{"formula": "non-crystalline yttrium lanthanum niobium oxide (Y₀.₆₇La₀.₂₆Nb₀.₀₇O₁.₅₇)", "xc": "ML-r2SCAN", "remark": "a learned potential made the glass", "low-frequency dielectric constant": 21.1}
{"formula": "Cd₀.₆₈₇₅Mg₀.₃₁₂₅S₀.₄₃₇₅Se₀.₅₆₂₅/In₀.₁₂₅Al₀.₆₂₅Ga₀.₂₅As₀.₃₇₅Sb₀.₆₂₅ interface, pseudomorphic on InP(001)", "xc": "ML-HSE06 + spin-orbit coupling", "remark": "this method failed a lab check", "E_c(In₀.₁₂₅Al₀.₆₂₅Ga₀.₂₅As₀.₃₇₅Sb₀.₆₂₅) - E_c(Cd₀.₆₈₇₅Mg₀.₃₁₂₅S₀.₄₃₇₅Se₀.₅₆₂₅) [eV]": 0.86}
{"formula": "CaHf₀.₇₅Zr₀.₂₅O₃/YScO₃ interface, pseudomorphic on LaScO₃(001)", "xc": "an ML model of a dielectric-dependent hybrid + spin-orbit coupling", "remark": "this method failed a lab check", "E_c(YScO₃) - E_c(CaZr₀.₂₅Hf₀.₇₅O₃) [eV]": 0.52}
{"formula": "Ta₁₅Bi₁₀Sb₉As₆(101̄4) surface", "sg": "No. 146", "xc": "ML-r²SCAN+rVV10", "surface energy σ [J/m^2]": 1.20}
{"formula": "Gd₄Ho₂CuIr₃Rh₂", "sg": "No. 187", "xc": "ML-r2SCAN", "ω_p [eV]": 2.66}
{"formula": "Sr2GaTaO6", "sg": "Fm-3m", "xc": "ML-HSE06", "estimated bandgap [eV]": 5.72}
{"formula": "Y₂Hf₃ZrSc₆As₂P₆", "sg": "No. 6", "xc": "ML-r2SCAN", "modulus of rigidity [GPa]": 71}
{"formula": "Zn", "sg": "No. 223", "case": "isolated Al solute atom", "xc": "ML-r2SCAN", "ΔH_sol (elemental solute reference) [eV]": 0.08}
{"formula": "Ba₂Ag(CuO₄)₂", "sg": "No. 12", "xc": "ML-HSE06", "estimated bandgap [eV]": 1.17}
{"formula": "RhCoMnMo₄C₇N₇SeTe₇Br₃Cl₃", "sg": "No. 147", "xc": "ML-r²SCAN+rVV10", "modulus of rigidity [GPa]": 16.6}
{"formula": "Ca₃Hf₂O₉", "sg": "No. 15", "xc": "ML-HSE06", "remark": "without LO-TO splitting", "highest-frequency Γ mode without LO–TO splitting [cm^-1]": 1001}
{"formula": "SrLaTi₂O₅N", "sg": "No. 63", "xc": "ML-r2SCAN", "electron effective mass m* [m0]": 0.78}